Learned estimates of DFT results for real and hypothetical materials:

compound, space group, functional, remark, result
Si(001) contacted by ZrN, -, ML-r2SCAN, -, interface energy 1.67 J/m²
cubic ZrIr3(100)/hexagonal SrAgP(10-10) interface, -, ML-r²SCAN+rVV10, this method failed a lab check, work of separation 2.48 J/m²
non-crystalline Al0.85In0.1Si0.05O1.525, -, ML-r²SCAN+rVV10, a learned potential made the glass, formation energy -3.04 eV/atom
K2CuAuS4, "Amm2, no. 38", ML-r2SCAN, -, electron effective mass 0.86 m_e